P6<sub>3</sub>/mmc BN(0001)/I-42d AgGaS<sub>2</sub>(110) was studied in ML-r2SCAN+rVV10 with HSE06 band edges, where its valence offset (film less substrate) equals -0.29 eV.
Co3La(PO4)4 (Pm) was studied in ML-r2SCAN+U, where its hole mass equals 7.1 m_e.
Fm-3m Ar(100)/Pnma Sb<sub>2</sub>S<sub>3</sub>(100) was studied in ML-r2SCAN+rVV10 with HSE06 band edges, where its valence offset (film less substrate) equals -5.26 eV.
CsK7Zr3F20 (Pmn21) was studied in ML-DFT-r2SCAN, where its energy of formation equals -3.61 eV/atom.
The (100) surface of LaMoN<sub>3</sub> (P4mm, #99) was studied in ML-DFT-r2SCAN, where its surface energy equals 1.19 J/m2.
Zn<sub>2</sub>MgO<sub>4</sub> (P4<sub>1</sub>22, #91) (temperature: 300) was studied in ML-DFT-r2SCAN, where its mean lattice thermal conductivity with one isotope of each element at 300 K by the Boltzmann equation in r2SCAN equals 12.7 W/(m K).
Within ML-r2SCAN+rVV10, MgSc<sub>3</sub>Te<sub>4</sub>AsS<sub>3</sub> (Pnma, #62) (temperature: 300) is found to have a mean lattice thermal conductivity with one isotope of each element at 300 K by the Boltzmann equation in r2SCAN of 1.47 W/(m K).
Within ML-HSE06+SOC, the interface of In<sub>0.0625</sub>Ga<sub>0.9375</sub>N with GaN on AlN(0001) (remark: this method failed a lab check) is found to have an electron barrier from the first layer into the second of 0.21 eV.
Within ML-r2SCAN+rVV10, glassy Al-W-O-N (cation ratio Al:W = 54:46, N/(N+O) = 0.11) (remark: a learned potential made the glass) is found to have a formation energy of -2.47 eV/atom.
Sr vacancy migration in Ba<sub>2</sub>SrCr<sub>2</sub>WO<sub>12</sub> (P-1, #2) (ion charge: 2, path: the easiest) was studied in ML-r2SCAN on a learned potential's paths, where its migration barrier equals 1.88 eV.
Within ML-r2SCAN with HSE06's shift, amorphous Ge45Se23Te32 (remark: a learned potential made the glass; this method failed a lab check) is found to have a predicted Tauc gap of 0.55 eV.
Within an ML model of a dielectric-dependent hybrid+SOC, the interface of SrHfO<sub>3</sub> with LaScO<sub>3</sub> on KTaO<sub>3</sub>(001) (remark: this method failed a lab check) is found to have an electron barrier from the first layer into the second of 0.41 eV.
Ca3MgIn4 (P4/mmm) was studied in ML-DFT-r2SCAN, where its shear modulus equals 23.1 GPa.
melt-quenched amorphous Co–B (63 at.% Co and 37 at.% B) was studied in ML-DFT-r2SCAN (remark: a learned potential made the glass), where its density equals 7.85 g/cm³.
Within ML-r2SCAN+rVV10 with HSE06 band edges, Ni(111) on CaWO<sub>4</sub>(001) (scheelite type) is found to have an electron barrier of 1.36 eV.
glassy Ga–Ge–As–Se (14 at.% Ga, 29 at.% Ge, 23 at.% As and 34 at.% Se) was studied in ML-r2SCAN+rVV10 (remark: a learned potential made the glass), where its Young's modulus equals 40.1 GPa.
Within ML-DFT-r2SCAN, TaRh<sub>3</sub>Al<sub>2</sub> (P4/mmm, #123) is found to have an energy of formation of -0.96 eV/atom.
Within ML-PBEsol+SOC, Nb<sub>3</sub>Mg<sub>2</sub> (R-3m, #166) is found to have a phonon-limited resistivity at 300 K of 28.3 μΩ cm.
Fe<sub>Zn</sub> in AgZn<sub>3</sub>InSe<sub>5</sub> (P1, #1) was studied in ML-DFT-HSE06 (remark: further charges may be stable), where its transition level above valence band (0/-1) equals 1.91 eV.
Mg<sub>7</sub>Be<sub>7</sub>O<sub>16</sub> (Pbcm, #57) was studied in ML-DFT-PBEsol, where its bulk modulus equals 150 GPa.
Within ML-DFT-r2SCAN, an ErS/Si(001) stack is found to have an interface energy of 0.74 J/m².
Within ML-r2SCAN+rVV10, Cs<sub>2</sub>NaHoBr<sub>6</sub> (P2/m, #10) (remark: without LO-TO splitting) is found to have a top optical phonon of 204 cm-1.
Within ML-r2SCAN+rVV10, C<sub>6</sub>H<sub>12</sub>F<sub>2</sub>O<sub>8</sub>S<sub>3</sub>Mg (P2<sub>1</sub>, #4) is found to have a hole mass of 11.3 m_e.
The (100) surface of Hf4Ti8Zn6C15 (Fm-3m) was studied in ML-DFT-r2SCAN, where its work function equals 4.38 eV.